# Neural-network predictions for possibly hypothetical materials

ML-r²SCAN run on Y₃Pt₅Cu₂ (P4/mbm), neutral Cu-site vacancy (VCu), under copper-rich conditions finished: ΔEf = 0.8 eV
ML-GGA-PBEsol run on Y2Ir2Si (Immm), neutral Ir vacancy, Ir-rich finished: ΔEf = 2.2 eV
ML-r²SCAN run on MnGa₃Ni₃ (Fm3̄m), neutral Ga-site vacancy (VGa), under gallium-rich conditions finished: ΔEf = 1.1 eV
ML-r²SCAN run on BaZnO2 (P3121), neutral O vacancy, O-rich finished: ΔEf = 4.5 eV